{"formula": "CuAlSeS", "sg": "I212121", "case": "N on S's site", "xc": "ML-DFT-HSE06", "remark": "further charges may be stable", "transition level ε(0/1-) measured from the VBM [eV]": 0.54}